Properties predicted by machine learning for possibly hypothetical materials (not first-principles results).

crystal	space group	system	functional	remark	result
SnCdCu2Te3S	Cm	Y_Cd	ML-HSE	further charges may be stable	donor level (+1/0) above Ev 0.69 eV
PbGeO3/K0.5Na0.5SbO3 on PbSn0.5Ti0.5O3(001)	-	-	an ML model of a dielectric-dependent hybrid with spin–orbit coupling	this method failed a lab check	valence band step from K0.5Na0.5SbO3 to PbGeO3 1.30 eV
LaSi2 on AlGaAs2(110)	-	-	ML-r²SCAN	-	specific interface energy γi 0.01 J/m²
CoSn(SO4)2	P-1	-	ML-r²SCAN	-	heat of formation -1.46 eV per atom
melt-quenched amorphous zinc indium gallium oxide (In/(Zn+In+Ga) = 0.25, Ga/(Zn+In+Ga) = 0.13)	-	-	ML-r²SCAN+rVV10	a learned potential made the glass	formation energy E_f -1.67 eV per atom
SrPt2V2O8	I41cd	-	ML-r²SCAN+U	-	electron effective mass m* 4.0 m_0
stack with Na oxide between amorphous SiO2 and amorphous HfO2	-	-	ML-r²SCAN	a learned potential made the glass; this method failed a lab check; the HfO2 is largely crystalline	threshold voltage shift -1.634 V
AlHg2NaTe4	I-42m	-	ML-r²SCAN+rVV10	-	electron effective mass m* 0.104 m_0
C16H18N2O	P-1	-	ML-r²SCAN+rVV10	-	electron effective mass m* 5.9 m_0
KTlSiSeS2	C2/m	-	ML-r²SCAN+rVV10	-	electron effective mass m* 0.92 m_0
Bi6CoO8(SO4)2	C2	-	ML-r²SCAN+U	without LO-TO splitting	ω_max(Γ) 1153 1/cm
amorphous As49Y37La14 oxynitride with 22% N	-	-	ML-r²SCAN	a learned potential made the glass	predicted E_gap (incl. tail states) 3.01 eV
amorphous Si79Cu16La5 oxide	-	-	ML-HSE	a learned potential made the glass	predicted E_gap (incl. tail states) 5.20 eV
orthorhombic InBr(010)/rhombohedral CaCN2(01-12) heterostructure	-	-	ML-r²SCAN+rVV10 with HSE06 band edges	-	valence band step from CaCN2 to InBr 1.31 eV
CaCdGaAs2Ru3	C2/m	-	ML-r²SCAN+rVV10	-	predicted electronic band gap 0.00 eV
monolayer PtSe2 on NiTe2	-	-	ML-r²SCAN+rVV10 with HSE06 band edges	this method failed a lab check	barrier height ΦBn 0.68 eV